These calculated values have been blurred a little, so none is exact

1. alpha-Al2O3 [R-3c], Al vacancy: approximate HSE06 (remark: v_Al can rearrange into a lower defect) transition level above valence band (0/-1) 1.7 eV
2. monoclinic HfO2, N interstitial adjacent to a F substitutional on O: approximate HSE06 (remark: F_O–N_i can rearrange into a lower defect) transition level above valence band (+4/+3) 0.68 eV
3. 4H-SiC [P63mc], Si on C's site next to Ti on Si's site: approximate HSE06 binding energy (positive if they attract) (between neutral defects) 0.29 eV